Surrogate-model predictions

At the ML-predicted r2SCAN+rVV10 level, the rhombohedral B13C2(01-15)/CuAu-I-type MnPt(101) interface shows a work of separation of 3.38 J/m².

At the ML-predicted r2SCAN+rVV10 level, the fcc Cu(100)/monoclinic MnPS3(001) interface (remark: this method failed a lab check: work of separation) shows a work of separation of 0.77 J/m².

At the ML-predicted r2SCAN+rVV10 level, Pm-3m Ni3Ge(111) on F-43m GaSb(111)A (remark: this method failed a lab check: work of separation) shows a work of separation of 1.79 J/m².

At the ML-predicted r2SCAN+rVV10 level, the orthorhombic ScSi(010)/cubic YNiBi(110) interface (remark: this method failed a lab check: work of separation) shows a work of separation of 1.85 J/m².

At the ML-predicted r2SCAN+rVV10 level, the cubic ScB12(110)/hexagonal Ti2AlC(0001) interface shows a work of separation of 5.61 J/m².

At the ML-predicted r2SCAN+rVV10 level, Cd(0001) deposited on molybdite-structured MoO3(100) (remark: this method failed a lab check: a work of adhesion's change between two substrates) shows a work of separation of 0.61 J/m².

At the ML-predicted r2SCAN+rVV10 level, Na(110) deposited on B-type pentoxide-structured Nb2O5(111) (remark: this method failed a lab check: a work of adhesion's change between two substrates) shows a work of separation of 1.34 J/m².

At the ML-predicted r2SCAN+rVV10 level, the rhombohedral KHoS2(0001)/orthorhombic CaH2(001) interface shows a work of separation of 0.28 J/m².

At the ML-predicted r2SCAN+rVV10 level, the cubic HfB12(111)/B2 PrHg(111) interface shows a work of separation of 3.46 J/m².

According to ML-predicted r2SCAN+rVV10, the hexagonal NbAu2(10-10)/monoclinic Y2S3(10-1) interface (remark: this method failed a lab check: work of separation) has a work of separation of 1.67 J/m².

According to ML-predicted r2SCAN+rVV10, the γ-Ni(100)/orthorhombic AlO2H(100) interface (remark: this method failed a lab check: work of separation) has a work of separation of 0.71 J/m².

According to ML-predicted r2SCAN+rVV10, P6/mmm AlB2(0001) on Pmc21 ScAlN2(100) [wurtzite (11-20)] (remark: this method failed a lab check: work of separation) has a work of separation of 1.96 J/m².

At the ML-predicted r2SCAN+rVV10 level, the orthorhombic Bi2SiO5(100)/monoclinic InGa3N4(010) [wurtzite (11-20)] interface shows a work of separation of 2.61 J/m².

According to ML-predicted r2SCAN+rVV10, P213 CoSi(100) on R-3m RbSmSe2(0001) (remark: this method failed a lab check: work of separation) has a work of separation of 0.36 J/m².

According to ML-predicted r2SCAN+rVV10, the orthorhombic CsCuO(100)/orthorhombic Mg2SiO4(010) interface has a work of separation of 1.33 J/m².

According to ML-predicted r2SCAN+rVV10, P4/nmm HfSiS(001) on Fm-3m Pt(100) has a work of separation of 2.06 J/m².